Compound; Symmetry; Theory; Ionization potential [eV]
(-221)-oriented Sb4O7 surface; No. 2; ML-r²SCAN; 5.95
(11-1)-oriented SrSiO3 surface; No. 15; ML-r2SCAN+rVV10; 6.31